These calculated values have been blurred a little, so none is exact

approximate HSE06 run on bulk 2H-WSe2, N on Se's site next to a vacancy of W (remark: N_Se–v_W(0) is lower with its parts further apart) finished: binding energy (positive if they attract) (between neutral defects) = -0.18 eV
approximate HSE06 run on beta-Ga2O3, complex of a single Be atom replacing Ga and a vacant O site at nearest-neighbour separation finished: binding energy (positive if they attract) (Fermi level at the host's own trapped hole's level) = 0.59 eV
approximate HSE06 run on h-BN [P63/mmc], complex of a B vacancy and a missing N atom (remark: v_B can rearrange into a lower defect) finished: binding energy of the neutral pair = 6.88 eV
approximate HSE06 run on silicon, Sb at a site normally held by Si directly beside one Si atom in an interstitial position (remark: the host may rearrange around Sb_Si–Si_i(-1)) finished: association energy for Sb_Si(+1) + Si_i(-1) + e⁻ → Sb_Si–Si_i(-1) = 0.71 eV
approximate HSE06 run on bixbyite Y2O3, 1NN complex of the Ge-on-Y substitution with the O monovacancy (remark: some electrons of Ge_Y(-3) may be the host's own) finished: fixed-charge binding energy for Ge_Y(-3) + v_O(0) → Ge_Y–v_O(-3) = 2.07 eV
approximate HSE06 run on cubic ZnTe, vacancy on the Zn sublattice with the Cl_Te substitutional defect as its nearest neighbour finished: binding energy of the complex formed via Cl_Te(+1) + v_Zn(-1) → Cl_Te–v_Zn(0) = 0.7 eV
approximate HSE06 run on InGaZnO4 [P2/m], nearest-neighbour configuration of one F atom in an interstitial position and substitutional Hf on the In site, an ordered alloy (remark: Hf_In–F_i can rearrange into a lower defect; F_i can rearrange into a lower defect) finished: complex binding energy, Hf_In(+1) + F_i(-1) → Hf_In–F_i(0) = 0.64 eV
approximate HSE06 run on orthorhombic Si2N2O, nearest-neighbor pair of an O vacancy and a vacancy on the O site finished: binding energy (positive if they attract) (Fermi level at the conduction band's bottom) = 0.19 eV